ML-r²SCAN with HSE06 band edges predicts that VNi<sub>2</sub>Ga on ZnTe(001) (remark: this method failed a lab check) has a hole barrier height of 0.74 eV. ML-r²SCAN+rVV10 predicts that SnLaSe (I4/mmm, no. 139) has an interband ε<sub>2</sub> averaged over 800–2500 nm of 8.3. ML-r²SCAN gives Ni<sub>2</sub>Nb<sub>2</sub>Hf (P4/mbm, no. 127) a Curie–Weiss temperature of 32 K. ML-r²SCAN gives Al<sub>2</sub>GaZnSr (I4mm, no. 107) a reflectance at 550 nm of 57.9 %. ML-r²SCAN gives W<sub>2</sub>Ru<sub>3</sub>Ir<sub>5</sub>GaMn (Pmma, no. 51) a volume-specific absorption cross-section σ<sub>abs</sub>/V of a small sphere in H₂O (700–1350 nm) of 3.11 μm²/μm³. ML-r²SCAN+rVV10 gives Cs6YSb3 (P21/m) an atomic volume of 46.8 A^3/atom. ML-HSE06 predicts that FeBi<sub>2</sub>NaO<sub>6</sub> (R3, no. 146) has an electronic contribution to the polarizability of 19.1 Å³ per formula unit. ML-r²SCAN gives LiIn11Pb2O14F10 (Cmc21) a ΔH<sub>f</sub> (incl. SOC) of -2.15 eV atom⁻¹. ML-r²SCAN+rVV10 predicts that a tetragonal TaP(001)/tetragonal TaO<sub>2</sub>(100) junction has a shortest interatomic distance across the interface of 2.03 Å. ML-r²SCAN+rVV10 predicts that As<sub>2</sub>COS (P3m1, no. 156) has a crystallographic density D<sub>x</sub> of 3.42 g cm⁻³. ML-r²SCAN+U predicts that Ni<sub>5</sub>O<sub>12</sub>As<sub>2</sub> (C2, no. 5) has a Curie–Weiss temperature of -11 K. ML-r²SCAN predicts that CrGaSe<sub>3</sub>(100) surface (Pnma, no. 62) has a scalar surface stress ½ Tr f (positive if tensile) of 0.20 N/m.